{"compound": "Al8In7Ga6Sb13P8", "space_group": "I-42m, No. 121", "method": "ML-HSE06", "estimated band gap [eV]": 1.19}
{"compound": "Li4ZrO4", "space_group": "Cmcm, No. 63", "method": "ML-G0W0 with spin-orbit coupling", "estimated band gap [eV]": 7.27}
{"compound": "K2Sn(SO4)2", "space_group": "R-3m, No. 166", "method": "ML-HSE06", "estimated band gap [eV]": 5.35}
{"compound": "Ba3Sr2Ag5Sb5", "space_group": "P42/nnm", "method": "ML-HSEsol", "estimated band gap [eV]": 0.16}
{"compound": "Nb4GaB", "space_group": "Cmcm, No. 63", "method": "ML-HSE06", "estimated band gap [eV]": 0.00}
{"compound": "Be2AlB3H14", "space_group": "P-31m, No. 162", "method": "ML-HSE06", "estimated band gap [eV]": 5.68}
{"compound": "Ba3Ca3Pb2O8", "space_group": "P1", "method": "ML-HSE06", "estimated band gap [eV]": 3.10}
{"compound": "Cs2CeSmS4", "space_group": "P2/m, No. 10", "method": "ML-HSE06", "remark": "4f levels left out", "estimated band gap [eV]": 2.63}
{"compound": "PbVTeO6", "space_group": "P-31c, No. 163", "method": "ML-HSE06", "estimated band gap [eV]": 2.59}
{"compound": "Na10ScV2ZnPdO14", "space_group": "P-1, No. 2", "method": "ML-HSE06", "estimated band gap [eV]": 2.40}
{"compound": "BaIn2SiS6", "space_group": "P1, No. 1", "method": "ML-G0W0 with spin-orbit coupling", "estimated band gap [eV]": 3.70}
{"compound": "Sb2MgO4", "space_group": "I41/amd", "method": "ML-HSE06", "estimated band gap [eV]": 3.59}
{"compound": "BiNbReO6", "space_group": "R3, No. 146", "method": "ML-HSE06", "estimated band gap [eV]": 1.69}
{"compound": "KCaP", "space_group": "P4/nmm", "method": "ML-DD-RSH-CAM with spin-orbit coupling", "estimated band gap [eV]": 3.04}
{"compound": "Pu3NpI6Br2", "space_group": "P63/mmc", "method": "ML-HSE06", "estimated band gap [eV]": 0.71}
{"compound": "V3SBr4Cl3", "space_group": "P1, No. 1", "method": "ML-HSE06", "estimated band gap [eV]": 2.22}
{"compound": "Cs4PbO4", "space_group": "Cmcm, No. 63", "method": "ML-HSE06", "estimated band gap [eV]": 3.33}
{"compound": "Ba16Sr6TiSi7O39", "space_group": "P1", "method": "ML-HSE06", "estimated band gap [eV]": 4.70}
{"compound": "Ba2IrO4", "space_group": "C2/c, No. 15", "method": "ML-HSE06", "estimated band gap [eV]": 1.37}
{"compound": "Li2NdGaSe4", "space_group": "I-42m, No. 121", "method": "ML-HSE06", "remark": "4f levels left out", "estimated band gap [eV]": 2.18}
{"compound": "PbCaF4", "space_group": "I4/mcm, No. 140", "method": "ML-HSE06", "estimated band gap [eV]": 5.84}
{"compound": "Ba4SrYZrAs", "space_group": "Cmme, No. 67", "method": "ML-HSE06", "estimated band gap [eV]": 0.00}
{"compound": "SrCa2Sn3Te6", "space_group": "C2/m, No. 12", "method": "ML-G0W0 with spin-orbit coupling", "estimated band gap [eV]": 1.53}
{"compound": "Zn15Zr16SnO48", "space_group": "R3, No. 146", "method": "ML-HSE06", "estimated band gap [eV]": 3.50}